Sr6AsP2N (P21/c), (100) surface, from the bulk band edges
functional: ML-r²SCAN
valence band maximum below the vacuum level: 2.55 eV

SrBi<sub>2</sub>B<sub>4</sub>O<sub>10</sub>(10-2) surface (P2<sub>1</sub>/c, #14), from the bulk band edges
functional: ML-r²SCAN
valence band maximum below the vacuum level: 6.00 eV